Within ML-r2SCAN+rVV10, Ba4ZnCo3Ge4 (space group Cmme) is found to have a resistivity–mean free path product along the best axis of 29.0 ×10⁻¹⁶ Ω m².
LaGaSn₃Mo (space group P1, triclinic) was studied in ML-r²SCAN, where its resistivity–mean free path product along the best axis equals 24.2 ×10⁻¹⁶ Ω m².
Within ML-r²SCAN, NaAu₂Tl (space group Pmma, orthorhombic) is found to have a resistivity–mean free path product along the best axis of 14.9 ×10⁻¹⁶ Ω m².
Within ML-r²SCAN, La2SnGe6 (space group C2/m) is found to have a resistivity–mean free path product along the best axis of 29.8 ×10⁻¹⁶ Ω m².
Ca₂MnPu₂ (space group Immm, orthorhombic) was studied in ML-r²SCAN, where its resistivity–mean free path product along the best axis equals 27.2 ×10⁻¹⁶ Ω m².
Within ML-r2SCAN+rVV10, Ba₄Sr₅Au₂ (space group P2/m, monoclinic) is found to have a resistivity–mean free path product along the best axis of 36.7 ×10⁻¹⁶ Ω m².
Within ML-r²SCAN, Tb₃Ni₆Zn₅ (space group Immm, orthorhombic) is found to have a resistivity–mean free path product along the best axis of 11.2 ×10⁻¹⁶ Ω m².
Si₄PdIn₅ (space group P4/mmm, tetragonal) was studied in ML-r²SCAN, where its resistivity–mean free path product along the best axis equals 12.2 ×10⁻¹⁶ Ω m².
Ba₄IrCuZn₂ (space group P6̄m2, hexagonal) was studied in ML-r2SCAN+rVV10, where its resistivity–mean free path product along the best axis equals 31.8 ×10⁻¹⁶ Ω m².
Within ML-r²SCAN, Sc₂Ni₅Bi₁₂ (space group R3̄m, rhombohedral) is found to have a resistivity–mean free path product along the best axis of 19.9 ×10⁻¹⁶ Ω m².
Hf₂Ni (space group I4/mcm, tetragonal) was studied in ML-r²SCAN, where its resistivity–mean free path product along the best axis equals 18.7 ×10⁻¹⁶ Ω m².
Within ML-r2SCAN+rVV10, Ca3Po2 (space group R-3m) is found to have a resistivity–mean free path product along the best axis of 85 ×10⁻¹⁶ Ω m².
Y₄HfTa₅ (space group P4/mmm, tetragonal) was studied in ML-r²SCAN, where its resistivity–mean free path product along the best axis equals 10.4 ×10⁻¹⁶ Ω m².
Ti₂Ni₁₂P₇ (space group P6̄, hexagonal) was studied in ML-r²SCAN, where its resistivity–mean free path product along the best axis equals 22.3 ×10⁻¹⁶ Ω m².
Within ML-r²SCAN, HfTi₃Ge₄ (space group P3m1, trigonal) is found to have a resistivity–mean free path product along the best axis of 32.5 ×10⁻¹⁶ Ω m².
Ti2Ta3Tb (space group P21/m) was studied in ML-r²SCAN, where its resistivity–mean free path product along the best axis equals 14.0 ×10⁻¹⁶ Ω m².
WYSb2 (space group Pmn21) was studied in ML-r²SCAN, where its resistivity–mean free path product along the best axis equals 20.8 ×10⁻¹⁶ Ω m².
Sc₂PdAs₂ (space group Cmc2₁, orthorhombic) was studied in ML-r²SCAN, where its resistivity–mean free path product along the best axis equals 137 ×10⁻¹⁶ Ω m².
Ni₉AlGa₂ (space group P4/mmm, tetragonal) was studied in ML-r²SCAN, where its resistivity–mean free path product along the best axis equals 12.3 ×10⁻¹⁶ Ω m².
Within ML-r²SCAN, ScNi₆P₄ (space group P6̄m2, hexagonal) is found to have a resistivity–mean free path product along the best axis of 13.5 ×10⁻¹⁶ Ω m².
LaPd2Sr (space group P63/mmc) was studied in ML-r²SCAN, where its resistivity–mean free path product along the best axis equals 17.4 ×10⁻¹⁶ Ω m².
Within ML-r²SCAN, Y6InCu6Ir4Rh2 (space group Immm) is found to have a resistivity–mean free path product along the best axis of 17.3 ×10⁻¹⁶ Ω m².
La2GaRh4P3 (space group P-4m2) was studied in ML-r²SCAN, where its resistivity–mean free path product along the best axis equals 12.4 ×10⁻¹⁶ Ω m².
La₆Co₃Ge (space group P2₁/m, monoclinic) was studied in ML-r²SCAN, where its resistivity–mean free path product along the best axis equals 33.0 ×10⁻¹⁶ Ω m².